Machine-learning estimates, not calculations

crystal & case & method & remark & (+/0) donor level above the valence band [eV] \\
\hline
GaN & sodium-for-gallium substitution adjacent to the lithium interstitial & estimated HSE06 & shallow levels aren't counted & 0.21 \\